Machine-learning estimates, not calculations

ML-r2SCAN+rVV10 predicts that rhombohedral Ga<sub>2</sub>O<sub>3</sub>(0001) with a CuAl<sub>2</sub>(110) overlayer (remark: this method failed a lab check: work of separation) has an interfacial work of separation of 2.72 J m⁻².
ML-r2SCAN+rVV10 gives Pm-3m Ba3SnO(100) on I4/mmm NbPd3(001) an interfacial work of separation of 2.35 J m⁻².
ML-r2SCAN+rVV10 predicts that Pm-3m YMg(110) on C2/c Ta6S(10-1) has an interfacial work of separation of 2.73 J m⁻².
ML-r2SCAN+rVV10 gives LaCuOSe(102) with an In<sub>4</sub>Se<sub>3</sub>(010) overlayer an interfacial work of separation of 0.51 J m⁻².
ML-r2SCAN+rVV10 predicts that Fm-3m Co2MnSn(100) on Fm-3m CrN(100) (remark: this method failed a lab check: work of separation) has an interfacial work of separation of 3.53 J m⁻².
ML-r2SCAN+rVV10 predicts that P6/mmm YbSi2(11-21) on Ibam SiS2(010) (remark: this method failed a lab check: work of separation) has an interfacial work of separation of 0.53 J m⁻².
ML-r2SCAN+rVV10 gives LaCuO<sub>2</sub>(01-12) with an Ir(111) overlayer (remark: this method failed a lab check: work of separation) an interfacial work of separation of 1.63 J m⁻².
ML-r2SCAN+rVV10 predicts that hexagonal BaNiO₃(101̄0)/corundum-type Cr₂O₃(011̄2) has an interfacial work of separation of 0.95 J m⁻².